# A fitted model's guesses for real and hypothetical materials (not first-principles results)

ML-DFT-r2SCAN run on Ca6N3I2Br (P-3m1) finished: formation energy per atom = -1.47 eV atom⁻¹